Estimates only: a machine-learned model predicted what each named method would give, and no value below is a calculation or measurement. Some random noise has been added.

The ML-DFT-r2SCAN prediction for the segregation energy (negative when the best interface site is more stable than a site inside the semiconductor) of interstitial O at the interface that Si(001) forms with Zr₅Pb₃ (relaxed from COD 1522609) (remark: an idealized interface) is about -1.3 eV.
The ML-DFT-r2SCAN prediction for the bulk-to-interface segregation energy of the Er₅Si₃/Si(111) heterointerface hosting an interstitial Co atom (remark: an idealized interface) is -2.79 eV.
As for the Ni₂Si/Ge(110) heterointerface hosting the Pd_i defect (remark: an idealized interface), the best-site segregation energy with ML-DFT-r2SCAN comes out at -1.3 eV.
For the bulk-to-interface segregation energy of the Sc interstitial at the interface that Si(001) forms with a-Ta₀.₇La₀.₃O₂.₂ (remark: an idealized interface; a learned potential made the glass), ML-DFT-r2SCAN yields -4.8 eV.
The short answer is that the ML-DFT-r2SCAN solute segregation energy (energy with the dopant at its preferred interface site less that with it in the semiconductor) for a single Sc interstitial sitting between the MoSi₂ film and the Ge(001) surface (remark: an idealized interface) is about -2.8 eV.
The segregation energy (dopant energy at the best interface site minus that inside the semiconductor) that ML-DFT-r2SCAN assigns to the MoAl₅/Si(111) interface with the W_i defect (remark: an idealized interface) is -2.8 eV.
Applied to the S_Si substitutional defect at the TaNi₂Ga/Si(110) interface (remark: an idealized interface), ML-DFT-r2SCAN gives the dopant segregation energy (best interface site relative to the semiconductor interior, negative if the interface is preferred) as about -1.5 eV.
With the ML-DFT-r2SCAN functional, the segregation energy (negative when the best interface site is more stable than a site inside the semiconductor) for the W interstitial in the interfacial region of a-Zr₀.₆Tm₀.₄O₁.₅₄N₀.₁₇/Si(001) (remark: an idealized interface; a learned potential made the glass) works out to -5.3 eV.
The table lists the ML-DFT-r2SCAN dopant segregation energy (best interface site relative to the semiconductor interior, negative if the interface is preferred) for an extra Pd atom between lattice sites at the interface that Si(001) forms with Ni₃Sb (remark: an idealized interface) as -1.5 eV.
For the Rh₂Sb/Si(001) interface with P substituting for Si (remark: an idealized interface), we find the ML-DFT-r2SCAN segregation energy (energy change on moving the dopant from inside the semiconductor to its most stable interface site) to be -1.22 eV.
Question: For C substituting for Si at the junction of Ba (bcc) and SiGe(110) (remark: an idealized interface), what is the best-site segregation energy in ML-DFT-r2SCAN? Answer: -0.8 eV.
For a system consisting of Yb on Si(111) with the Hf_i defect at the interface (remark: an idealized interface), the ML-DFT-r2SCAN minimum segregation energy (interface minus semiconductor interior, at the most favourable site) is -1.8 eV.
[ML-DFT-r2SCAN] The bulk-to-interface segregation energy for the TiCu (relaxed from COD 1524654)/Si(001) heterointerface hosting the Zr interstitial (remark: an idealized interface) is -3.2 eV.
